# A fitted model's guesses for materials that may not exist (not first-principles results)

Compound & Symmetry & Functional & κL (avg., isotopically pure, 300 K, r2SCAN-BTE) [W/mK] \\
\hline
ZnCaTeSe & R3m, #160 & ML-DFT-r2SCAN & 3.08 \\